Estimates, from a fitted model

Columns: ML-estimated average volume per atom [Å³ per atom]; ML-estimated thermal conductivity [W/m·K]; ML-estimated melting point T_m [kelvin]; ML-estimated enthalpy of formation ΔH_f [eV per atom]
AlBa2FMn2O9Ti: 12.74 1.6 1684 -2.94
Ba2ClFe2HoO6: 15.88 3.1 1752 -2.74
CdI3K: 38.1 0.40 640 -1.10
tetragonal SeSnTl [P4/nmm, #129]: 29.0 6.0 695 -0.35
Co6Ge6H15NS5: 12.27 2.5 646 -0.20
Ca3O9Ru2Tm: 12.18 2.7 1856 -2.58
CsHg3Mg4TbTe9: 33.3 0.41 1136 -0.84
Br10Ge2La5Rb3: 35.8 0.64 1160 -1.92